Estimates for ideal, clean interfaces

At the surrogate r²SCAN+rVV10 level, hexagonal Ti<sub>2</sub>InN (0001) on orthorhombic Cr<sub>3</sub>C (010) shows an ideal work of separation (W<sub>sep</sub>) of 5.97 J m-2.
According to surrogate r²SCAN+rVV10, P63/mmc La(0001) on Pnma Co2Si(001) has an ideal work of separation (W<sub>sep</sub>) of 3.4 J m-2.
At the surrogate r²SCAN+rVV10 level, cubic Pt (111) on monoclinic NbSb<sub>2</sub> (20-1) shows an ideal work of separation (W<sub>sep</sub>) of 2.93 J m-2.
According to surrogate r²SCAN+rVV10, orthorhombic LaAsTe (001) on tetragonal Ga<sub>2</sub>AsP (100) [zincblende (110)] has an ideal work of separation (W<sub>sep</sub>) of 0.64 J m-2.